LaV2CoNi2Pt2 [No. 59] by ML-r²SCAN → shear modulus 57 GPa
BeV3O8 [No. 45] by ML-r²SCAN → bulk modulus 117 GPa